ScRhPdGe2 (I-4m2)
functional: ML-r2SCAN
quasi-static Q_LSPR (−ε_1/ε_2) at 633 nm: 0.18

CaYbInSn3Pt2Rh2 (P4mm)
functional: ML-r2SCAN
quasi-static Q_LSPR (−ε_1/ε_2) at 633 nm: 0.21

ZnGa2Ge2 (Pca21)
functional: ML-r2SCAN
quasi-static Q_LSPR (−ε_1/ε_2) at 633 nm: 0.02

Sr2In7 (P-3m1)
functional: ML-r2SCAN
quasi-static Q_LSPR (−ε_1/ε_2) at 633 nm: 0.63

Ti6Mo2PdRu3 (I4/m)
functional: ML-r2SCAN
quasi-static Q_LSPR (−ε_1/ε_2) at 633 nm: 0.00

BaPd6Sn4 (P-6m2)
functional: ML-r2SCAN
quasi-static Q_LSPR (−ε_1/ε_2) at 633 nm: 0.25

SrCuAl (C2/m)
functional: ML-r2SCAN
quasi-static Q_LSPR (−ε_1/ε_2) at 633 nm: 0.49

LaPdGe4 (Cmcm)
functional: ML-r2SCAN
quasi-static Q_LSPR (−ε_1/ε_2) at 633 nm: 0.29

CaNiIr3 (Cmcm)
functional: ML-r2SCAN
quasi-static Q_LSPR (−ε_1/ε_2) at 633 nm: 0.18

SrRh3Ge2 (P6/mmm)
functional: ML-r2SCAN
quasi-static Q_LSPR (−ε_1/ε_2) at 633 nm: 0.32

CaRh5Ga7 (Imm2)
functional: ML-r2SCAN
quasi-static Q_LSPR (−ε_1/ε_2) at 633 nm: 0.29

Mg4PdPtGe2 (P-6m2)
functional: ML-r2SCAN
quasi-static Q_LSPR (−ε_1/ε_2) at 633 nm: 0.01